# Approximate values from a learned model for materials that may not exist (not first-principles results)

monoclinic CoCu5 [C2/m, No. 12] was studied in ML-r²SCAN, where its mean linear thermal expansion at 300 K equals 14.4 ppm/K.

monoclinic CaMnHf2O6 [C2/c, No. 15] was studied in ML-r²SCAN+U, where its mean linear thermal expansion at 300 K equals 8.1 ppm/K.